# Output of a DFT surrogate for known or invented materials

CaNi2(AsO4)2 [P-1] by ML-r²SCAN → cohesive energy 4.76 eV/atom
LaAuZnP2 [P3m1] by ML-r²SCAN → cohesive energy 3.95 eV/atom
Ca3PdZn2 [Pnma] by ML-r²SCAN → cohesive energy 2.59 eV/atom
ZrRh4ZnAl2 [P4/mmm] by ML-r²SCAN → cohesive energy 5.55 eV/atom
ordered Ba0.5Ca1.5Ge [C2/m] by ML-r²SCAN → cohesive energy 3.29 eV/atom
Zn2Si3Ni19Rh15 [P21/m] by ML-r²SCAN → cohesive energy 4.97 eV/atom
RhGe2Se4 [C2/m] by ML-r²SCAN → cohesive energy 3.65 eV/atom
Zr2TaRh2 [Immm] by ML-r²SCAN → cohesive energy 6.65 eV/atom
BaSiTeSe2 [Pnma] by ML-r²SCAN → cohesive energy 3.98 eV/atom
TlBiI6 [C2/m] by ML-r2SCAN+rVV10 → cohesive energy 2.13 eV/atom
Ba3Ca3Sb2N2 [R-3m] by ML-r²SCAN → cohesive energy 3.84 eV/atom
Rb4ZrS4 [P42/nmc] by ML-r2SCAN+rVV10 → cohesive energy 3.98 eV/atom
Pt12Cu3Al [P4/mmm] by ML-r²SCAN → cohesive energy 5.50 eV/atom
BaSrSn2Se3Te [R-3m] by ML-r²SCAN → cohesive energy 3.84 eV/atom
CaGe2Pd2Au5 [Immm] by ML-r²SCAN → cohesive energy 3.84 eV/atom
MgScZrN3 [Imm2] by ML-r²SCAN → cohesive energy 6.11 eV/atom
CaRh7Au4 [P-1] by ML-r²SCAN → cohesive energy 4.55 eV/atom
Ba3SrBi6Se13 [P21/m] by ML-r2SCAN+rVV10 → cohesive energy 3.74 eV/atom
Zr3NbBi [C2/m] by ML-r²SCAN → cohesive energy 5.33 eV/atom
ZrPd2 [C2/m] by ML-r²SCAN → cohesive energy 5.45 eV/atom
NbNi5Pt6 [Cmmm] by ML-r²SCAN → cohesive energy 5.62 eV/atom
NNbW2B4 [Pmm2] by ML-r²SCAN → cohesive energy 7.18 eV/atom
Cu2TaO4 [P21/c] by ML-r²SCAN → cohesive energy 5.68 eV/atom
YRh2Ge [P-3m1] by ML-r²SCAN → cohesive energy 5.59 eV/atom
Sb5Ga3 [Pmmm] by ML-r²SCAN → cohesive energy 2.69 eV/atom
Cd15NiHf16N32 [P1] by ML-r²SCAN → cohesive energy 5.33 eV/atom
Mg3MnTe4 [Pmm2] by ML-r²SCAN → cohesive energy 3.13 eV/atom
YBi3O6 [C2/c] by ML-r2SCAN+rVV10 → cohesive energy 4.88 eV/atom
La2Pt3Al5 [Ibam] by ML-r²SCAN → cohesive energy 5.39 eV/atom
Zn2UO2(AsO4)2 [C2/m] by ML-r²SCAN → cohesive energy 4.75 eV/atom
La2Tc2O7 [Fd-3m] by ML-r²SCAN → cohesive energy 6.40 eV/atom
RbSn2MoN3H6Cl6 [R3] by ML-r2SCAN+rVV10 → cohesive energy 3.57 eV/atom